Neither calculated nor measured, every value below is a machine-learned model's estimate of what the named method would find. Some random noise has been added.

For Ti at an interstitial site at the junction of Bi (arsenic type) and Ge(001) (remark: an idealized interface), surrogate r2SCAN gives the dopant segregation energy (best interface site relative to the semiconductor interior, negative if the interface is preferred) as -0.9 eV.
The surrogate r2SCAN functional places the bulk-to-interface transfer energy (dopant energy at the best interface site minus that in the semiconductor) for an interstitial Ni atom at an interface site in the ScNiSi/Si(001) stack (remark: an idealized interface) at -1.23 eV.
As for the TiAl/Si(001) interface with the Ta_i defect (remark: an idealized interface), the solute segregation energy (energy with the dopant at its preferred interface site less that with it in the semiconductor) with surrogate r2SCAN comes out at about -3.41 eV.
Here the best-site segregation energy for one Co atom in an interstitial position sitting between the WSi2 (MoSi2 type) film and the SiGe(001) surface (remark: an idealized interface) is given by surrogate r2SCAN as about -2.3 eV.
Note on one S atom in an interstitial position at the PtTe2/Si(110) interface (remark: an idealized interface): segregation energy per atom (most stable interface position minus a position inside the semiconductor) with surrogate r2SCAN is -2.4 eV.
With the surrogate r2SCAN functional, the dopant segregation energy (best interface site relative to the semiconductor interior, negative if the interface is preferred) for one Al atom in an interstitial position where Ru meets Ge(001) (remark: an idealized interface) works out to -2.26 eV.
In the case of a single Mn interstitial placed at the Ti3Pt5-on-Si(110) interface (remark: an idealized interface), the interfacial dopant segregation energy from surrogate r2SCAN is -2.36 eV.
Surrogate r2SCAN predicts the best-site segregation energy for substitutional Zn at the interface that Si(111) forms with Nb6C5 (remark: an idealized interface) to be about -1.84 eV.
[surrogate r2SCAN] The dopant segregation energy for substitutional Te on the Si site where Hf2Au meets SiGe(110) (remark: an idealized interface) is about -3.2 eV.
[surrogate r2SCAN] The interfacial segregation energy for the Ge-on-Si substitution at the junction of TiAl2 (relaxed from COD 1528043) and Si(111) (remark: an idealized interface) is -0.2 eV.
